Machine-learning estimates for materials that may not exist (not simulated directly)

[ML-HSE06 hybrid DFT] Y2OSe2 [P4/nmm], (102) surface, from the bulk band edges: VBM depth below vacuum = 5.34 eV
[ML-HSE06 hybrid DFT] RuSe2 [Pa-3], (110) surface, from the bulk band edges: VBM depth below vacuum = 5.86 eV
[ML-HSE06 hybrid DFT] germanium tetrachloride (GeCl4) [P21/c], (10-1)-oriented surface, from the bulk band edges: VBM depth below vacuum = 9.04 eV
[ML-r2SCAN meta-GGA] Ba2SnTiO6 [Fm-3m], (110) surface, from the bulk band edges: VBM depth below vacuum = 6.65 eV
[ML-r²SCAN+rVV10] (110) Cd4Te2SeS surface [I-42m], from the bulk band edges: VBM depth below vacuum = 5.75 eV
[ML-r²SCAN+U] (131) Cu2CoTeO6 surface [C2/c], from the bulk band edges: VBM depth below vacuum = 6.30 eV
[ML-HSE06 hybrid DFT] (112) Zn2SSe surface [P-4m2], from the bulk band edges: VBM depth below vacuum = 6.46 eV
[ML-HSE06 hybrid DFT] (0001) Ni2ScAsO6 surface [R3], from the bulk band edges: VBM depth below vacuum = 6.50 eV
[ML-HSE06 hybrid DFT] (112) B2SO6 surface [I-42m], from the bulk band edges: VBM depth below vacuum = 10.30 eV
[ML-HSE06 hybrid DFT] (11-23) Cd2Zr7O16 surface [R-3], from the bulk band edges: VBM depth below vacuum = 7.59 eV
[ML-HSE06 hybrid DFT] Ni3Mo4O15 [P-1], (01-1) surface, from the bulk band edges: VBM depth below vacuum = 8.71 eV
[ML-HSE06 hybrid DFT] (10-10) SrAs4O11 surface [P6322], from the bulk band edges: VBM depth below vacuum = 9.84 eV
[ML-HSE06 hybrid DFT] C20H11Br2NO2 [P-1], (001) surface, from the bulk band edges: VBM depth below vacuum = 5.84 eV
[ML-r2SCAN meta-GGA] (02-1) Na4Cd3H10 surface [P-1], from the bulk band edges: VBM depth below vacuum = 5.17 eV
[ML-r2SCAN meta-GGA] (001) NiGaMo2O8 surface [P1], from the bulk band edges: VBM depth below vacuum = 5.97 eV
[ML-r²SCAN+rVV10] K2IOCl5 [Pnma], (001) surface, from the bulk band edges: VBM depth below vacuum = 6.61 eV
[ML-HSE06 hybrid DFT] La2SbN [Pnma], (101) surface, from the bulk band edges: VBM depth below vacuum = 3.07 eV
[ML-HSE06 hybrid DFT] (010) Eu(AlH4)2 surface [Pbcn], from the bulk band edges: VBM depth below vacuum = 4.59 eV
[ML-r2SCAN meta-GGA] (10-1) CuNb3O8 surface [P21/c], from the bulk band edges: VBM depth below vacuum = 5.78 eV
[ML-HSE06 hybrid DFT] (011) AgSb2TeRhS surface [Pnma], from the bulk band edges: VBM depth below vacuum = 4.89 eV
[ML-r²SCAN+U] (011) LaScFe2O6 surface [P-1], from the bulk band edges: VBM depth below vacuum = 5.69 eV
[ML-HSE06 hybrid DFT] Ba2PbWO6 [Fm-3m], (110) surface, from the bulk band edges: VBM depth below vacuum = 5.43 eV
[ML-r²SCAN+rVV10] TlAg3Se2 [C2/m], (111) surface, from the bulk band edges: VBM depth below vacuum = 4.79 eV
[ML-HSE06 hybrid DFT] (012) SrCuO2 surface [Pmmm], from the bulk band edges: VBM depth below vacuum = 5.16 eV